Every entry in this file is a machine-learned estimate of what the listed functional would return, not a calculated or measured result. Some random noise has been added.

For the H_i defect placed at the TiSi-on-Ge(111) interface (remark: an idealized interface), surrogate r²SCAN gives the segregation energy per dopant atom as -1.8 eV.
Surrogate HSE pairing energy (neutral pair from neutral constituents, energy released on pairing) for the Mn-Co pair (Mn_Ge–Co_i) in α-quartz germanium(IV) oxide (P3_121, #152): 4.0 eV.
For interstitial Pd at the plane of contact between CaGe2 (CaSi2 type) and Si(111) (remark: an idealized interface), the dopant segregation energy (best interface site relative to the semiconductor interior, negative if the interface is preferred) expected from surrogate r²SCAN is -0.8 eV.
Entry for the Zr5Si3/Ge(110) heterointerface hosting the Mg_Ge substitutional defect (remark: an idealized interface): surrogate r²SCAN interfacial segregation energy = -1.6 eV.
The entry for a substitutional Ga atom located at the Si(111)/Li (bcc) boundary (remark: an idealized interface) records the surrogate r²SCAN interfacial dopant segregation energy as -0.48 eV.
System: the La(Si)–Y(Si) center in diamond cubic Si; functional: surrogate HSE; pairing energy (neutral defects, energy released on pairing): 2.2 eV.
When one vanadium atom in an interstitial position at the Ge(111) face beneath a layer of Cr3Ge (remark: an idealized interface) is treated with surrogate r²SCAN, the interfacial segregation energy is -2.9 eV.
For the Pd–Nb complex (Pd_{Si}–Nb_{Si}) in Si (elemental silicon), the surrogate HSE binding energy (positive if they attract) (between neutral defects) is 2.25 eV.
Method: surrogate r²SCAN; property: minimum segregation energy (interface minus semiconductor interior, at the most favourable site); structure: Sr (fcc) on Si(110) with a single S atom replacing Si at the interface (remark: an idealized interface); value: -2.64 eV.
System: a film of Bi(0001) on MgB-terminated aluminium diboride-type MgB2(10-14) with B at an areal density of 2.9 nm^-2 at the interface (remark: this method has passed no lab check, and failed one on pairs that react); functional: surrogate r2SCAN+rVV10; work of adhesion (energy per area to part the interface into relaxed surfaces, leaving the impurity where the energy is lower): 1.26 J m⁻².
Estimated complex binding energy for neutral defects (isolated defects minus complex) for Ag on Ge's site next to interstitial Mn in zinc-blende SiGe (F-43m, an ordered alloy) (surrogate HSE): about 1.6 eV.
If surrogate r²SCAN is used for Ni3Ge (Cu3Au type) on Si(100) with a substitutional Mg atom at the interface (remark: an idealized interface), the resulting best-site segregation energy (interface minus semiconductor interior) is -3.4 eV.
Modelling a film of RuAl(110) on Al2O3(100) (β-gallia type) with 3.1 Al atoms per square nanometre at the interface (remark: not checked against measurements) with surrogate r²SCAN, one finds that the relaxed interfacial work of separation is 0.6 J m⁻².
Evaluating the best-site segregation energy for substitutional Sb on the Si site at the boundary between Si(111) and a film of Ti2Ga3 (remark: an idealized interface) with surrogate r²SCAN gives about -1.14 eV.
For a pair made of Sb substituting for O and Al substituting for Si in zircon-type hafnium silicate, the complex binding energy for neutral pair from neutral constituents (> 0 is attractive) at the surrogate HSE level of theory is 2.2 eV.
